* Pm-3m CoAl(111) on R-3m Bi2Te2Se(0001): ML-r²SCAN+rVV10 with HSE06 band edges (remark: this method failed a lab check) electron barrier -0.66 eV
* Tc (0001)/CaO2 (001) Schottky contact: ML-r²SCAN+rVV10 with HSE06 band edges (remark: this method failed a lab check) electron barrier 3.70 eV
* P-6m2 NbN(10-10) on I41/a CaZnF4(112): ML-r²SCAN+rVV10 with HSE06 band edges (remark: this method failed a lab check) electron barrier 3.09 eV
* AlB2-type YSi2 (10-11)/Ca4P2O (101) Schottky contact: ML-r²SCAN+rVV10 with HSE06 band edges (remark: this method failed a lab check) electron barrier 0.90 eV
* ZrN (100)/Nd2S3 (101) Schottky contact: ML-r²SCAN+rVV10 with HSE06 band edges (remark: this method failed a lab check; 4f levels left out) electron barrier -0.23 eV
* MnPt (110)/AlGaAs2 (112) [zincblende (110)] Schottky contact: ML-r²SCAN+rVV10 with HSE06 band edges (remark: this method failed a lab check) electron barrier 0.85 eV
* Pm-3m TbHg(110) on I-42d CuAlS2(101): ML-r²SCAN+rVV10 with HSE06 band edges (remark: this method failed a lab check; 4f levels left out) electron barrier 1.32 eV
* IrSi (010)/trigonal SiO2 (10-10) Schottky contact, coincidence cell 2: ML-r²SCAN+rVV10 with HSE06 band edges (remark: this method failed a lab check) electron barrier 3.79 eV
* P63/mmc Ti2AlC(0001) on P-3m1 SrMg2As2(0001), fit 2: ML-r²SCAN+rVV10 with HSE06 band edges (remark: this method failed a lab check) electron barrier 0.16 eV
* Mo (110)/Sr3Sn2O7 (100) Schottky contact: ML-r²SCAN+rVV10 with HSE06 band edges (remark: this method failed a lab check) electron barrier -0.07 eV
* Cu (110)/NaScO2 (10-14) Schottky contact, coincidence cell 2: ML-r²SCAN+rVV10 with HSE06 band edges (remark: this method failed a lab check) electron barrier 2.19 eV
* Er (10-10)/CuGaSe2 (110) Schottky contact: ML-r²SCAN+rVV10 with HSE06 band edges (remark: this method failed a lab check; 4f levels left out) electron barrier 0.25 eV